| crystal | method | result |
|---|---|---|
| P63mc ZnO(0001)B on R-3c GaF3(01-12) | ML-r²SCAN+rVV10 with HSE06 band edges | valence band step from GaF3 to ZnO 3.64 eV |
| film of orthorhombic MoO3 (100) on cubic LiCl (100) | ML-r²SCAN+rVV10 with HSE06 band edges | valence band step from LiCl to MoO3 -1.73 eV |
| Cmc21 Si2N2O(010) on C2/m Al2O3(100) | ML-r²SCAN+rVV10 with HSE06 band edges | valence band step from Al2O3 to Si2N2O 1.35 eV |
| film of orthorhombic BeAl2O4 (010) on tetragonal BAsO4 (100), coincidence cell 2 | ML-r²SCAN+rVV10 with HSE06 band edges | valence band step from BAsO4 to BeAl2O4 1.36 eV |
| Fm-3m NaCl(100) on Fm-3m NaBr(100) | ML-r²SCAN+rVV10 with HSE06 band edges | valence band step from NaBr to NaCl -0.92 eV |
| film of orthorhombic CrSBr (001) on monoclinic BiVO4 (11-1), coincidence cell 2 | ML-r²SCAN+rVV10 with HSE06 band edges | valence band step from BiVO4 to CrSBr -0.56 eV |
| F-43m BeS(100) on I4mm Pb2ZrTiO6(100) [perovskite (110)], fit 2 | ML-r²SCAN+rVV10 with HSE06 band edges | valence band step from Pb2ZrTiO6 to BeS 0.84 eV |
| R-3m YOF(0001) on F-43m SiC(110) | ML-r²SCAN+rVV10 with HSE06 band edges | valence band step from SiC to YOF -2.63 eV |